| crystal | symmetry | theory | result |
|---|---|---|---|
| Al24CoNi7Pd15W | Immm | ML-DFT (r2SCAN) | plasma frequency 4.8 eV |
| ZrNb<sub>2</sub> | P-3m1, trigonal | ML-DFT (r2SCAN) | plasma frequency 5.4 eV |
| Mg<sub>2</sub>Ag<sub>5</sub>Y<sub>2</sub> | Amm2, orthorhombic | ML-DFT (r2SCAN) | plasma frequency 4.1 eV |
| La<sub>6</sub>PdZn<sub>5</sub> | Cmmm, orthorhombic | ML-DFT (r2SCAN) | plasma frequency 3.2 eV |
| HfAs2 | Pnma | ML-r2SCAN+rVV10 | plasma frequency 1.6 eV |
| Ba2ZnGaN | P21/m | ML-r2SCAN+rVV10 | plasma frequency 2.5 eV |
| Y3Pt3Cu | Cmcm | ML-DFT (r2SCAN) | plasma frequency 3.4 eV |
| Dy2NiGe6 | Cmce | ML-r2SCAN, from the Fermi surface | mean plasma energy ħω_p 3.2 eV |
| BiNb<sub>4</sub>N<sub>2</sub>S | Im-3m, cubic | ML-DFT (r2SCAN) | plasma frequency 5.1 eV |
| HfNbVNi<sub>4</sub>Sn | Cc, monoclinic | ML-DFT (r2SCAN) | plasma frequency 2.0 eV |
| Ca<sub>3</sub>N | P6<sub>3</sub>/mcm, hexagonal | ML-r2SCAN+rVV10 | plasma frequency 3.2 eV |
| SmInSi<sub>2</sub>Tc | P3, trigonal | ML-DFT (r2SCAN) | plasma frequency 2.4 eV |
| LaZn<sub>2</sub>Si<sub>2</sub> | Fddd, orthorhombic | ML-DFT (r2SCAN) | plasma frequency 4.1 eV |
| Y<sub>2</sub>Ni<sub>2</sub>Sn | Immm, orthorhombic | ML-DFT (r2SCAN) | plasma frequency 3.6 eV |
| La<sub>3</sub>SnSi | Fmmm, orthorhombic | ML-DFT (r2SCAN) | plasma frequency 1.8 eV |
| Mn6RuIr | P312 | ML-DFT (r2SCAN) | plasma frequency 2.9 eV |
| Fe4BiSb12 | Im-3 | ML-DFT (r2SCAN) | plasma frequency 1.6 eV |
| Pd<sub>6</sub>Ni<sub>2</sub>Zn | C2/m, monoclinic | ML-DFT (r2SCAN) | plasma frequency 4.4 eV |
| V<sub>12</sub>CrSn<sub>3</sub> | Pmmm, orthorhombic | ML-DFT (r2SCAN) | plasma frequency 1.8 eV |
| Pt<sub>11</sub>InGe<sub>24</sub> | P2/m, monoclinic | ML-DFT (r2SCAN) | plasma frequency 3.2 eV |
| La<sub>3</sub>ZrAl | F-43m, cubic | ML-DFT (r2SCAN) | plasma frequency 2.7 eV |
| Li<sub>3</sub>Fe<sub>11</sub> | Immm, orthorhombic | ML-DFT (r2SCAN) | plasma frequency 4.4 eV |
| BaTi<sub>3</sub>Pd<sub>2</sub> | Cmcm, orthorhombic | ML-DFT (r2SCAN) | plasma frequency 2.0 eV |
| Ca<sub>4</sub>IrGa<sub>3</sub> | Pmm2, orthorhombic | ML-DFT (r2SCAN) | plasma frequency 3.3 eV |